ML estimates for real and hypothetical materials (not simulated directly).

BaGa(BO3)F2 in P63/m by ML-r2SCAN meta-GGA -> phonon free energy Fph(298 K) 47 meV atom⁻¹
F8MnZn3 in Cm by ML-r2SCAN+U -> phonon free energy Fph(298 K) 4 meV atom⁻¹
BaPdTe3Zr in P2_1/m by ML-r2SCAN+rVV10 -> phonon free energy Fph(298 K) -59 meV atom⁻¹
GaLaNb3O7Ta in Amm2 by ML-r2SCAN meta-GGA -> phonon free energy Fph(298 K) 34 meV atom⁻¹
InO8Sc3Zn2 in P-1 by ML-r2SCAN+U -> phonon free energy Fph(298 K) 39 meV atom⁻¹
AmNpO6Pa in Amm2 by ML-r2SCAN meta-GGA -> phonon free energy Fph(298 K) 20 meV atom⁻¹
PbZnSeS in P3m1 by ML-r2SCAN meta-GGA -> phonon free energy Fph(298 K) -47 meV atom⁻¹
OTe3Zn4 in P-43m by ML-r2SCAN meta-GGA -> phonon free energy Fph(298 K) -35 meV atom⁻¹
Ag2AsPSe4Y4 in P2_1/c by ML-r2SCAN+rVV10 -> phonon free energy Fph(298 K) -36 meV atom⁻¹
BiRbS2 in R-3m by ML-r2SCAN+rVV10 -> phonon free energy Fph(298 K) -46 meV atom⁻¹
Li6O7Pb2 in P-1 by ML-r2SCAN meta-GGA -> phonon free energy Fph(298 K) 38 meV atom⁻¹
Ni6Se8NO20F3 in R-3 by ML-r2SCAN+U -> phonon free energy Fph(298 K) 37 meV atom⁻¹
Cr2Li3S6V in P2/c by ML-r2SCAN meta-GGA -> phonon free energy Fph(298 K) 12 meV atom⁻¹
KH in Fm-3m by ML-r2SCAN+rVV10 -> phonon free energy Fph(298 K) 26 meV atom⁻¹
HgRu3 in P4/mmm by ML-r2SCAN meta-GGA -> phonon free energy Fph(298 K) -30 meV atom⁻¹
Nb4SiZn in P4/mcc by ML-r2SCAN meta-GGA -> phonon free energy Fph(298 K) -4 meV atom⁻¹
SiGeB12C2 in P42/mmc by ML-r2SCAN meta-GGA -> phonon free energy Fph(298 K) 116 meV atom⁻¹
AuNb2S4 in Fd-3m by ML-r2SCAN meta-GGA -> phonon free energy Fph(298 K) -4 meV atom⁻¹
RbAsO2 (rubidium metaarsenite) in Pbcm by ML-r2SCAN meta-GGA -> phonon free energy Fph(298 K) 0 meV atom⁻¹
Mn2Ag in I4/mmm by ML-r2SCAN meta-GGA -> phonon free energy Fph(298 K) -27 meV atom⁻¹
Lu2O9Rh3Tm in C2 by ML-r2SCAN meta-GGA -> phonon free energy Fph(298 K) 37 meV atom⁻¹
Na3Se4 in Fd-3m by ML-r2SCAN meta-GGA -> phonon free energy Fph(298 K) -47 meV atom⁻¹
DyNaO8S2 in R3c by ML-r2SCAN meta-GGA -> phonon free energy Fph(298 K) 60 meV atom⁻¹
AgBa3Pt12Zn4 in Pna2_1 by ML-r2SCAN meta-GGA -> phonon free energy Fph(298 K) -55 meV atom⁻¹
CaMg5S6 in C2/m by ML-r2SCAN+rVV10 -> phonon free energy Fph(298 K) 6 meV atom⁻¹
Ag2CoF6H in Fd-3m by ML-r2SCAN meta-GGA -> phonon free energy Fph(298 K) 14 meV atom⁻¹
GeIn2 in P-1 by ML-r2SCAN meta-GGA -> phonon free energy Fph(298 K) -66 meV atom⁻¹
CaO8SrU2 in C2/m by ML-r2SCAN meta-GGA -> phonon free energy Fph(298 K) 29 meV atom⁻¹
O8Sb3Tl in P2_1/m by ML-r2SCAN meta-GGA -> phonon free energy Fph(298 K) 36 meV atom⁻¹
CuFeO2 (copper(I) ferrite) in P6_3/mmc by ML-r2SCAN meta-GGA -> phonon free energy Fph(298 K) 29 meV atom⁻¹
P2RbS7V in C2 by ML-r2SCAN meta-GGA -> phonon free energy Fph(298 K) -1 meV atom⁻¹
Ga4S24Sc3Y9 in Cmc2_1 by ML-r2SCAN meta-GGA -> phonon free energy Fph(298 K) -4 meV atom⁻¹